Surrogate-model predictions

1. TiAl (101)/rhenium trioxide-type ReO₃ (110): ML-estimated r2SCAN+rVV10 (remark: this method has passed no lab check, and failed one on pairs that react) work of separation 2.76 J/m²